Surrogate-model predictions

tetragonal TiH2 (101) on a hexagonal TaB2 (10-11) substrate was studied in surrogate r²SCAN+rVV10, where its interface separation energy equals 2.4 J m-2.
β′-NbRu (101) on a TaN (11-20) (P-6m2) substrate was studied in surrogate r²SCAN+rVV10, where its interface separation energy equals 4.2 J m-2.
cubic LaSb (100) on a tetragonal LaOBr (001) substrate was studied in surrogate r²SCAN+rVV10 (remark: this method failed a lab check: work of separation), where its interface separation energy equals 0.2 J m-2.
tetragonal MnIr (110) on a cubic NaCl (110) substrate was studied in surrogate r²SCAN+rVV10 (remark: this method failed a lab check: work of separation), where its interface separation energy equals 0.7 J m-2.
Within surrogate r²SCAN+rVV10, monoclinic TaAs2 (10-1) on a cubic TaN (100) substrate is found to have an interface separation energy of 1.7 J m-2.
I41md TaAs(001) on F-43m InP(110) was studied in surrogate r²SCAN+rVV10 (remark: this method failed a lab check: work of separation), where its interface separation energy equals 2.3 J m-2.
Within surrogate r²SCAN+rVV10, hexagonal BaAg5 (10-10) on a trigonal TiSe2 (0001) substrate is found to have an interface separation energy of 1.3 J m-2.
Within surrogate r²SCAN+rVV10, trigonal Sb2Te (0001) on a cubic HfO2 (111) substrate (remark: this method failed a lab check: work of separation) is found to have an interface separation energy of 0.3 J m-2.
Within surrogate r²SCAN+rVV10, rhombohedral NaTmS2 (10-14) on a rhombohedral MoS2 (0001) substrate is found to have an interface separation energy of 0.3 J m-2.
fluorite-type DyH2 (111) on a rhombohedral KErS2 (10-14) substrate was studied in surrogate r²SCAN+rVV10 (remark: this method failed a lab check: work of separation), where its interface separation energy equals 0.9 J m-2.
hexagonal Be (0001) on a hexagonal Nb2AlC (0001) substrate was studied in surrogate r²SCAN+rVV10, where its interface separation energy equals 4.6 J m-2.
Sn(100) on BaWO4(101) (scheelite structure) was studied in surrogate r²SCAN+rVV10 (remark: this method failed a lab check: a work of adhesion's change between two substrates), where its work of interfacial separation per unit area equals 0.4 J m-2.
hexagonal Ti (10-10) on a face-centered cubic Ag (111) substrate was studied in surrogate r²SCAN+rVV10, where its interface separation energy equals 2.9 J m-2.
Within surrogate r²SCAN+rVV10, tetragonal Zr3Te (100) on an antifluorite Rh2P (100) substrate is found to have an interface separation energy of 4.3 J m-2.
Within surrogate r²SCAN+rVV10, P42/n Zr3Si(110) on Pm-3m ZrRh3(110) is found to have an interface separation energy of 5.5 J m-2.
Fm-3m Co2FeAl(100) on Pm-3m TiRe(100) was studied in surrogate r²SCAN+rVV10, where its interface separation energy equals 4.6 J m-2.
Within surrogate r²SCAN+rVV10, bcc Mo (110) on a hexagonal KSnAs (10-10) substrate (remark: this method failed a lab check: work of separation) is found to have an interface separation energy of 2.2 J m-2.
α-Pt2Si (101) on a cubic GaAs (110) substrate was studied in surrogate r²SCAN+rVV10 (remark: this method failed a lab check: work of separation), where its interface separation energy equals 1.5 J m-2.
Fd-3m ZrMo2(110) on Pm-3n Nb3Te(110) was studied in surrogate r²SCAN+rVV10, where its interface separation energy equals 6.4 J m-2.
Within surrogate r²SCAN+rVV10, orthorhombic Hf3AlN (001) on a fcc Pd (100) substrate is found to have an interface separation energy of 5.2 J m-2.
α-Ge3N4 (10-10) on a hexagonal Ba4Ta2O9 (10-10) substrate was studied in surrogate r²SCAN+rVV10, where its interface separation energy equals 1.1 J m-2.
Within surrogate r²SCAN+rVV10, Fm-3m Ir(110) on Fm-3m TiN(100) is found to have an interface separation energy of 3.2 J m-2.
Fm-3m LaSe(100) on Im-3m Na(100) was studied in surrogate r²SCAN+rVV10, where its interface separation energy equals 0.5 J m-2.
I41/amd LuVO4(100) on I41/a HfGeO4(103) was studied in surrogate r²SCAN+rVV10, where its interface separation energy equals 1.1 J m-2.